README: all listed values are machine-learned estimates of what the stated method would give and should not be cited as calculations or measurements. Some random noise has been added.

For the NiAl(110)/ε-TaN-type TaN(11-20) junction incorporating H at an areal density of 10.5 nm^-2 (remark: this method has passed no lab check, and failed one on pairs that react), the work of separation (relaxed separated slabs minus the joined interface, per unit area, with the impurity on its preferred side) expected from ML-predicted r2SCAN+rVV10 is 0.6 J/m2.
For the interface between Na(110) and baddeleyite-type ZrO2(111) containing an amount of Al equivalent to 1.25 ML (remark: this method failed a lab check: a work of adhesion's change between two substrates), we find the ML-predicted r2SCAN+rVV10 relaxed separation work (lower of the values for leaving the impurity on the film or on the substrate) to be 0.7 J/m².
For the interface between Pd(111) and polar orthorhombic hafnia-type ZrO2(210) containing H at 3.4 atoms per nm² (remark: not checked against measurements), the work of separation (relaxed separated slabs minus the joined interface, per unit area, with the impurity on its preferred side) expected from ML-predicted r2SCAN is about 1.0 J/m².
Note on K(110) on N-ended Ta2N(0001) (ε-Fe2N structure) with 1.2e15 atoms/cm² of Zr between them (remark: not checked against measurements): work of separation (relaxed separated slabs minus the joined interface, per unit area, with the impurity on its preferred side) with ML-predicted r2SCAN is 0.7 J/m².
Going by ML-predicted r2SCAN, the relaxed work of separation (impurity left on the energetically preferred surface) for Bi(0001) bonded to zircon-type ZrSiO4(101) with 4.1e14 atoms/cm² of C in between (remark: not checked against measurements) should be 0.6 J/m².
According to ML-predicted r2SCAN+rVV10, the work of separation (relaxed separated slabs minus the joined interface, per unit area, with the impurity on its preferred side) for the Cr(110)/Zr-ended orthorhombic perovskite-type SrZrO3(101) interface with a sheet density of 3.0e14 Mg atoms per cm² (remark: this method failed a lab check: a work of adhesion's change between two substrates) equals about 2.1 J/m².
Method: ML-predicted r2SCAN; property: work of separation (relaxed, with the impurity staying on whichever surface gives the lower energy); structure: an interface holding N at 0.56 monolayer coverage between Ir(001) and Ga2O3(100) (β-gallia structure) (remark: not checked against measurements); value: 0.04 J/m2.
Property: relaxed work of separation (impurity left on the energetically preferred surface); system: Li3PO4(110) (lithiophosphate structure) coated with CuAu(101), with Cl at 0.58 monolayer coverage at the boundary (remark: not checked against measurements); ML-predicted r2SCAN value: about 0.0 J/m2.
Using ML-predicted r2SCAN, we find that the relaxed work of adhesion for Ni(001) on Y2SiO5(-111) (X2 oxyorthosilicate structure) with a sheet density of 1.3e15 F atoms per cm² trapped beneath the film (remark: not checked against measurements) is about 1.3 J/m2.
[ML-predicted r2SCAN+rVV10] The relaxed film-substrate work of separation for HfSi(111) (FeB structure) covered first with 2.1 atoms/nm² of S and then with Ag(001) (remark: this method has passed no lab check, and failed one on pairs that react) is about 1.48 J/m2.
ML-predicted r2SCAN+rVV10 puts the work of separation after relaxation for an interface holding Cl at a coverage of 1/4 ML between Ni(111) and X2 oxyorthosilicate-type Y2SiO5(-111) (remark: this method failed a lab check: a work of adhesion's change between two substrates) at 0.48 J/m².
The ML-predicted r2SCAN+rVV10 number for the film-substrate work of separation (including relaxation, with the impurity remaining on the surface where it is more stable) of In(101) bonded to ZrSi2(001) (C49 structure) with C at a coverage of 0.27 ML in between (remark: this method has passed no lab check, and failed one on pairs that react) is about 1.2 J/m².
System: the TiN(001)/Mo-ended A15-type Mo3Si(110) interface with F at 5.0 atoms per nm² (remark: not checked against measurements); functional: ML-predicted r2SCAN; relaxed work of separation (cost per unit area of detaching the film, with the impurity on the more favourable face): 0.6 J/m².
For a layer of Cu(111) on a substrate of WO3(010) (monoclinic tungsten trioxide structure) with an amount of Mg equivalent to 0.45 ML sandwiched between them (remark: this method failed a lab check: a work of adhesion's change between two substrates), ML-predicted r2SCAN+rVV10 gives the relaxed separation work as 1.77 J/m².
Modelling a film of Ni(001) on β-gallia-type Ga2O3(010) with 6.5e14 N atoms per square centimetre at the interface (remark: this method failed a lab check: a work of adhesion's change between two substrates) with ML-predicted r2SCAN+rVV10, one finds that the relaxed work of separation (cost per unit area of detaching the film, with the impurity on the more favourable face) is 1.40 J/m2.
